Rough figures, taken from calculations and perturbed at random

Calculations on C occupying one O site adjacent to the H_i defect in monoclinic HfO2 with approximate HSE06 (remark: C_O–H_i(+7) may not be converged; C_O–H_i(+5) may not be converged) yield a transition level for +7/+5 relative to the VBM of 1.33 eV.
Calculations on Mg replacing a Zr atom next to N in place of one O atom in monoclinic ZrO2 with approximate HSE06 yield a transition level above valence band (+3/+2) of 1.56 eV.